Surrogate-model predictions for materials that may not exist:

1. amorphous Ni64B9La27: ML-r2SCAN (remark: a learned potential made the glass; the modulus is about 15% above a fully relaxed glass's) Young's modulus 60 GPa
2. melt-quenched amorphous Si0.72Sc0.28O1.86: ML-r²SCAN+rVV10 (remark: a learned potential made the glass) Young's modulus 72 GPa
3. melt-quenched amorphous AlMgOxNy (Al:Mg = 89:11, O:N = 50:50): ML-r²SCAN+rVV10 (remark: a learned potential made the glass) Young's modulus 191 GPa
4. melt-quenched amorphous Al0.62Bi0.38O1.5: ML-r²SCAN+rVV10 (remark: a learned potential made the glass) Young's modulus 88 GPa
5. melt-quenched amorphous Ge0.42Ti0.31Te0.22Nb0.05O2.025: ML-r²SCAN+rVV10 (remark: a learned potential made the glass) Young's modulus 63 GPa
6. a-Fe54Nb8Ti38: ML-r2SCAN (remark: a learned potential made the glass; the modulus is about 15% above a fully relaxed glass's) Young's modulus 113 GPa
7. melt-quenched amorphous C6F12La25Si57 (2.401 g/cc): ML-r²SCAN+rVV10 (remark: a learned potential made the glass) Young's modulus 87 GPa
8. melt-quenched amorphous HfLaOxNy (Hf:La = 60:40, O:N = 94:6): ML-r²SCAN+rVV10 (remark: a learned potential made the glass) Young's modulus 111 GPa
9. melt-quenched amorphous W0.79Si0.21O2.79: ML-r²SCAN+rVV10 (remark: a learned potential made the glass) Young's modulus 40 GPa
10. melt-quenched amorphous Sn0.35Ge0.27Zn0.22Si0.16O1.78: ML-r²SCAN+rVV10 (remark: a learned potential made the glass) Young's modulus 89 GPa
11. amorphous In54Sn40Ga6 oxide: ML-r²SCAN+rVV10 (remark: a learned potential made the glass) Young's modulus 117 GPa
12. melt-quenched amorphous Ga38Sb13Se49: ML-r²SCAN+rVV10 (remark: a learned potential made the glass) Young's modulus 40 GPa
13. amorphous Ge29Te48Se23: ML-r²SCAN+rVV10 (remark: a learned potential made the glass) Young's modulus 19 GPa
14. melt-quenched amorphous Ge0.41Al0.36Zn0.23O1.59: ML-r²SCAN+rVV10 (remark: a learned potential made the glass) Young's modulus 97 GPa
15. melt-quenched amorphous Ge39Si22Te39: ML-r²SCAN+rVV10 (remark: a learned potential made the glass) Young's modulus 38 GPa
16. melt-quenched amorphous SiAlGeOxNy (Si:Al:Ge = 52:36:12, O:N = 94:6): ML-r²SCAN+rVV10 (remark: a learned potential made the glass) Young's modulus 89 GPa
17. melt-quenched amorphous Fe14Si56Y30: ML-r2SCAN (remark: a learned potential made the glass; the modulus is about 15% above a fully relaxed glass's) Young's modulus 103 GPa
18. melt-quenched amorphous Sb53Sr20Te27: ML-r²SCAN+rVV10 (remark: a learned potential made the glass) Young's modulus 29 GPa
19. amorphous B45N43Si12 at 2.648 g/cm³: ML-r²SCAN+rVV10 (remark: a learned potential made the glass) Young's modulus 261 GPa
20. melt-quenched amorphous Y0.63B0.37O1.5: ML-r²SCAN+rVV10 (remark: a learned potential made the glass) Young's modulus 100 GPa
21. amorphous W82Ta18: ML-r2SCAN (remark: a learned potential made the glass; the modulus is about 15% above a fully relaxed glass's) Young's modulus 215 GPa
22. amorphous Fe46B42Si12: ML-r2SCAN (remark: a learned potential made the glass; the modulus is about 15% above a fully relaxed glass's) Young's modulus 222 GPa
23. melt-quenched amorphous Ta0.38Ti0.34La0.28O2.05: ML-r²SCAN+rVV10 (remark: a learned potential made the glass) Young's modulus 94 GPa
24. amorphous Si92Mg8 oxynitride with 14% N: ML-r²SCAN+rVV10 (remark: a learned potential made the glass) Young's modulus 90 GPa